Surrogate-model predictions

Ca(001) on SiO2(101) (α-cristobalite structure) | estimated r²SCAN+rVV10 (remark: this method failed a lab check: a work of adhesion's change between two substrates) | work of separation 0.56 J/m²
P63/mmc La(0001) on P63/mmc Zr2InN(0001) | estimated r²SCAN+rVV10 | work of separation 2.48 J/m²
PrMg₂ (111) [Fd3̄m]/Y₂C (101̄4) [R3̄m] | estimated r²SCAN+rVV10 | work of separation 1.5 J/m²
Sn (100) [I4₁/amd]/CdGeAs₂ (110) [I4̄2d] | estimated r²SCAN+rVV10 (remark: this method failed a lab check: work of separation) | work of separation 0.79 J/m²
Nb₄O₅ (201) [P4₂/nmc]/Ni (111) [Fm3̄m] | estimated r²SCAN+rVV10 | work of separation 2.64 J/m²
Sb₂O₃ (100) with a Ti (0001) overlayer | estimated r²SCAN+rVV10 (remark: this method failed a lab check: a work of adhesion's change between two substrates) | work of separation 3.8 J/m²
Co(0001) on VN(001) (rock salt structure) | estimated r²SCAN+rVV10 (remark: this method has passed no lab check, and failed one on pairs that react) | work of separation 2.88 J/m²
Mo (110) [Im3̄m]/CeO₂ (110) [Fm3̄m] | estimated r²SCAN+rVV10 (remark: this method failed a lab check: work of separation) | work of separation 2.2 J/m²
ScGe (111) [Cmcm]/NdSe (100) [Fm3̄m] | estimated r²SCAN+rVV10 | work of separation 1.28 J/m²
Pnma SrHfO3(010) on P-3m1 CaMg2Bi2(0001) | estimated r²SCAN+rVV10 | work of separation 1.23 J/m²
Sc₂Te₃ (001) [Fddd]/Cu₃NbSe₄ (110) [P4̄3m] | estimated r²SCAN+rVV10 | work of separation 0.78 J/m²
Fm-3m Ag(110) on R-3m B6As(10-11) | estimated r²SCAN+rVV10 (remark: this method failed a lab check: work of separation) | work of separation 1.68 J/m²
C2/m Pt3Si(110) on C2/c Pd5B2(201) | estimated r²SCAN+rVV10 | work of separation 3.21 J/m²
V₃Sn (110) [Pm3̄n]/CuInS₂ (101) [I4̄2d] | estimated r²SCAN+rVV10 (remark: this method failed a lab check: work of separation) | work of separation 3.35 J/m²
Y₂BiO₂ (101) [I4/mmm]/BaAg₅ (101̄0) [P6/mmm] | estimated r²SCAN+rVV10 | work of separation 1.22 J/m²
I4/mmm Mn2Au(001) on Fm-3m SrS(100) | estimated r²SCAN+rVV10 (remark: this method failed a lab check: work of separation) | work of separation 0.92 J/m²
VH₂ (111) [Fm3̄m]/NbN (101̄0) [P6̄m2] | estimated r²SCAN+rVV10 | work of separation 2.11 J/m²
KLaS₂ (101̄4) [R3̄m]/SrTiO₃ (100) [Pm3̄m] | estimated r²SCAN+rVV10 | work of separation 0.81 J/m²
Sr₄As₂O (001) [I4/mmm]/OsAl₂ (001) [I4/mmm] | estimated r²SCAN+rVV10 | work of separation 1.16 J/m²
Rh₂S₃ (010) [Pbcn]/BaBiO₃ (101̄) [C2/m] | estimated r²SCAN+rVV10 | work of separation 1.22 J/m²
BaTiO₃ (112̄0) [R3m]/Ba₂ZrO₄ (001) [I4/mmm] | estimated r²SCAN+rVV10 | work of separation 0.63 J/m²
VB₂ (101̄2) [P6/mmm]/Li (110) [Im3̄m] | estimated r²SCAN+rVV10 | work of separation 2.69 J/m²
NbSi₂ (101̄0) [P6₂22]/YSi₂ (001) [I4₁/amd] | estimated r²SCAN+rVV10 | work of separation 2.6 J/m²
R-3m RbTmO2(0001) on Pnma Ca3SiO(110) | estimated r²SCAN+rVV10 | work of separation 0.38 J/m²